Surrogate-model predictions

estimated r2SCAN+rVV10 run on Im-3 CoSb3(110) on Pnnm PtO2(010) finished: ideal work of separation = 2.68 J/m²
estimated r2SCAN+rVV10 run on ruthenium aluminide (110) on a cubic cadmium selenide (100) substrate (remark: this method failed a lab check: work of separation) finished: ideal work of separation = 1.78 J/m²
estimated r2SCAN+rVV10 run on NbGa3(101) on a cadmium(0001) substrate finished: ideal work of separation = 1.69 J/m²
estimated r2SCAN+rVV10 run on Ti2AlC(0001) on a lead telluride (110) substrate (remark: this method failed a lab check: work of separation) finished: ideal work of separation = 2.07 J/m²
estimated r2SCAN+rVV10 run on R-3m Bi3Se4(0001) on R-3m RbNdS2(0001) (remark: this method failed a lab check: work of separation) finished: ideal work of separation = 0.25 J/m²
estimated r2SCAN+rVV10 run on Ir(111) on Ga2O3(11−20) (corundum structure) (remark: this method failed a lab check: a work of adhesion's change between two substrates) finished: ideal work of separation = 1.85 J/m²
estimated r2SCAN+rVV10 run on Fm-3m BaF2(110) on F-43m ScPdSb(110) finished: ideal work of separation = 1.12 J/m²
estimated r2SCAN+rVV10 run on Y4C5(110) on a Nb2AlC(0001) substrate finished: ideal work of separation = 3.13 J/m²
estimated r2SCAN+rVV10 run on Ba2ZrS4(001) on a silica(100) (I-42d) substrate finished: ideal work of separation = 1.7 J/m²
estimated r2SCAN+rVV10 run on TaMoN(001) on a manganese dioxide (100) substrate (remark: this method failed a lab check: work of separation) finished: ideal work of separation = 2.28 J/m²
estimated r2SCAN+rVV10 run on ruthenium aluminide (110)/Al-terminated 211 MAX-type Nb2AlC(0001) interface (remark: this method has passed no lab check, and failed one on pairs that react) finished: ideal work of separation = 4.25 J/m²
estimated r2SCAN+rVV10 run on Ti3B4(001) on a potassium cuprate(III) (110) substrate (remark: this method failed a lab check: work of separation) finished: ideal work of separation = 5.12 J/m²
estimated r2SCAN+rVV10 run on Pt3Si(11-1) on a tantalum disilicide (0001) substrate finished: ideal work of separation = 3.95 J/m²
estimated r2SCAN+rVV10 run on P4/mmm BaNb4O6(001) on C2/m TiO(20-1) finished: ideal work of separation = 2.65 J/m²
estimated r2SCAN+rVV10 run on PrMg2(100) on a Ba3P4(110) substrate (remark: this method failed a lab check: work of separation) finished: ideal work of separation = 1.5 J/m²
estimated r2SCAN+rVV10 run on CaTi2O4(010) on a platinum(II) sulfide (110) substrate (remark: this method failed a lab check: work of separation) finished: ideal work of separation = 1.93 J/m²
estimated r2SCAN+rVV10 run on strontium hydride bromide (001) on a terbium phosphate (110) substrate finished: ideal work of separation = 0.38 J/m²
estimated r2SCAN+rVV10 run on Pm-3m Ca3PN(100) on Pnma SrCaSi(100) finished: ideal work of separation = 1.39 J/m²
estimated r2SCAN+rVV10 run on P63/mmc MnSb(10-11) on I-42d ZnSnAs2(110) (remark: this method failed a lab check: work of separation) finished: ideal work of separation = 1.27 J/m²
estimated r2SCAN+rVV10 run on thallium hexachloroplatinate (111) on a sodium sulfide (111) substrate finished: ideal work of separation = 0.39 J/m²
estimated r2SCAN+rVV10 run on diyttrium carbide (10-14) on a ditantalum nitride (10-10) substrate finished: ideal work of separation = 3.94 J/m²
estimated r2SCAN+rVV10 run on monoclinic molybdenum ditelluride (001) on a KPrS2(10-14) substrate (remark: this method failed a lab check: work of separation) finished: ideal work of separation = 0.36 J/m²
estimated r2SCAN+rVV10 run on LaRh2(111) on a NbGa3(101) substrate finished: ideal work of separation = 3 J/m²
estimated r2SCAN+rVV10 run on pentaniobium trisilicide (100) on a potassium tetrafluoroaluminate (001) substrate (remark: this method failed a lab check: work of separation) finished: ideal work of separation = 0.53 J/m²
estimated r2SCAN+rVV10 run on P63/mmc Ta2AlC(0001) on C2/m NbAs2(20-1) finished: ideal work of separation = 4.18 J/m²
estimated r2SCAN+rVV10 run on Pbcm TlF(001) on R-3m NiCl2(0001) finished: ideal work of separation = 0.29 J/m²
estimated r2SCAN+rVV10 run on ScNi2(111) on a magnesium diboride (10-11) substrate finished: ideal work of separation = 3.75 J/m²
estimated r2SCAN+rVV10 run on discandium carbide (0001) on an actinium dihydride (111) substrate finished: ideal work of separation = 1.56 J/m²
estimated r2SCAN+rVV10 run on titanium aluminide (110) on a silver(100) substrate finished: ideal work of separation = 2.93 J/m²
estimated r2SCAN+rVV10 run on P6/mmm CoSn(10-10) on P-3m1 PtS2(0001) (remark: this method failed a lab check: work of separation) finished: ideal work of separation = 1.27 J/m²
estimated r2SCAN+rVV10 run on TaMoN(001) on a silicon diselenide (010) substrate (remark: this method failed a lab check: work of separation) finished: ideal work of separation = 0.67 J/m²
estimated r2SCAN+rVV10 run on niobium diantimonide (10-1) on a tantalum dioxide (100) substrate finished: ideal work of separation = 0.49 J/m²